# Predictions of a model fitted to DFT

With ML-r²SCAN, we obtain for CdGdCsTe₃ in Cmcm, orthorhombic a high-frequency relative permittivity of 6.06. Calculations on AlHg₂AgS₄ in I4̄2m, tetragonal with ML-r²SCAN yield a high-frequency relative permittivity of 7.01.